Machine-learning estimates, not calculations

ML-r2SCAN+rVV10 predicts that Co2B (110) on TaTe4 (100) has a work of separation of 2.52 J/m².
ML-r2SCAN+rVV10 predicts that Pt (110) on V2O5 (001) (remark: this method failed a lab check: work of separation) has a work of separation of 0.96 J/m².
ML-r2SCAN+rVV10 predicts that Pnma SnSe(100) on R-3m RbSmS2(0001) has a work of separation of 0.22 J/m².
ML-r2SCAN+rVV10 gives BP (110) on CdTe (110) a work of separation of 0.79 J/m².
ML-r2SCAN+rVV10 gives TbHg (100) on Cr5B3 (001) a work of separation of 4.01 J/m².
ML-r2SCAN+rVV10 predicts that rhombohedral Al2O3 (0001) on Sr4P2O (101) has a work of separation of 2.13 J/m².
ML-r2SCAN+rVV10 gives Cu (001) on Ta2O5 (110) (remark: this method failed a lab check: a work of adhesion's change between two substrates) a work of separation of 1.09 J/m².
ML-r2SCAN+rVV10 gives Nb2B3 (010) on CuGaSe2 (101) (remark: this method failed a lab check: work of separation) a work of separation of 2.57 J/m².
ML-r2SCAN+rVV10 predicts that MgPd (110) on Nb3Ge (110) has a work of separation of 2.87 J/m².
ML-r2SCAN+rVV10 gives I4/mcm Cr5B3(001) on R-3m NaInS2(10-14) (remark: this method failed a lab check: work of separation) a work of separation of 2.91 J/m².
ML-r2SCAN+rVV10 gives I41/amd Sn(110) on Pnma IrSi(010) a work of separation of 2.26 J/m².
ML-r2SCAN+rVV10 predicts that La10Si8O3 (10-10) on PdHg (101) has a work of separation of 2.2 J/m².
ML-r2SCAN+rVV10 gives ZrN (100) on Mo2GaC (0001) a work of separation of 3 J/m².
ML-r2SCAN+rVV10 gives I-42d ZnSnAs2(110) on P-4m2 InGaAs2(112) [zincblende (110)] a work of separation of 1.54 J/m².
ML-r2SCAN+rVV10 predicts that FePt (001) on cubic ZnS (110) (remark: this method failed a lab check: work of separation) has a work of separation of 1.87 J/m².
ML-r2SCAN+rVV10 predicts that C2/m TaSb2(10-1) on P63/mmc Ti3Al(10-10) has a work of separation of 2.84 J/m².
ML-r2SCAN+rVV10 predicts that Ti6O (0001) on CoGa3 (111) has a work of separation of 3.77 J/m².
ML-r2SCAN+rVV10 predicts that TiC (100) on MnAl (201) has a work of separation of 2.68 J/m².
ML-r2SCAN+rVV10 predicts that ZrGe (001) on Be (10-10) has a work of separation of 2.53 J/m².
ML-r2SCAN+rVV10 predicts that PtSe2 (0001) on WN (10-10) has a work of separation of 0.47 J/m².
ML-r2SCAN+rVV10 predicts that P63/mmc Dy(10-10) on Pm-3m VIr3(110) has a work of separation of 4.91 J/m².
ML-r2SCAN+rVV10 gives V (110) on AlPO4 (10−12) (remark: this method failed a lab check: a work of adhesion's change between two substrates) a work of separation of 1.95 J/m².
ML-r2SCAN+rVV10 gives LaAsTe (001) on BeTe (100) a work of separation of 0.93 J/m².
ML-r2SCAN+rVV10 predicts that ErMg (100) on KPrO2 (10-14) (remark: this method failed a lab check: work of separation) has a work of separation of 1.27 J/m².